Machine-learning estimates, not calculations

{"formula": "silicon", "case": "single P atom replacing Si and interstitial Mn on neighbouring sites", "xc": "ML-HSE06", "binding energy (attraction positive) for P_Si(+1) + Mn_i(+1) → P_Si–Mn_i(+2) [eV]": -0.32}
{"formula": "wurtzite ZnO", "case": "substitutional Cu on the Zn sublattice paired with Cu replacing a Zn atom", "xc": "surrogate HSE06", "binding energy with the Fermi level at mid-gap [eV]": 0.19}
{"formula": "wurtzite GaN", "case": "Zr on Ga's site next to interstitial C", "xc": "ML-HSE06", "pair binding energy for a Fermi level at the conduction band's bottom [eV]": 1.26}
{"formula": "rutile SnO2", "sg": "P42/mnm", "case": "Al_Sn-Si_Sn complex", "xc": "estimated HSE06", "binding energy of the pair in charge state +2 [eV]": 0.4}
{"formula": "crystalline InGaZnO4, with Ga and Zn ordered in rows", "case": "Ge_In-Zn_Ga pair", "xc": "surrogate HSE06", "remark": "shallow levels aren't counted", "+1/0 thermodynamic level (from VBM) [eV]": 0.37}
{"formula": "monoclinic HfO2", "case": "first-neighbour pair formed by Sr occupying one Hf site and the Be-on-Hf substitution", "xc": "ML-estimated HSE06", "remark": "shallow levels aren't counted", "transition level below conduction band (-1/-2) [eV]": 4.33}
{"formula": "cuprite Cu2O", "case": "nearest-neighbour pair of N on the O sublattice and Ti substituting for Cu", "xc": "estimated HSE06", "association energy for N_O(-1) + Ti_Cu(+1) → N_O–Ti_Cu(0) [eV]": 1.01}
{"formula": "3C-SiC", "case": "W substituting C and migrating via a C vacancy [0]", "xc": "ML-r2SCAN", "long-range migration barrier [eV]": 5.16}